Formula  Symmetry  Theory  Remark  Result
Sc3Se  Cmcm  ML-r²SCAN  -  universal anisotropic index 0.25
BaZrTeO6  P-31c  ML-r²SCAN  -  universal anisotropic index 1.3
amorphous Ti86Zn14 oxide  -  ML-r2SCAN with HSE06's shift  a learned potential made the glass; this method failed a lab check  refractive index at 633 nm 2.40
Al2Bi3Ca2Mn  P31m  ML-r2SCAN+rVV10  -  min. plasma freq. 0.7 eV
Ag2LaSbTe4  P2/m  ML-r2SCAN+rVV10  -  single-crystal elastic constant C33 73 GPa
InS3Sm  Pna21  ML-r²SCAN  -  ε_0 − ε_∞ 11
In2MgY  Pnma  ML-r²SCAN  -  mean atomic volume 25 Å3/atom
Mn2Pd3S6  R-3m  ML-r²SCAN  -  energetic preference for ferromagnetism over the lowest-lying alternative ordering 1 meV per magnetic atom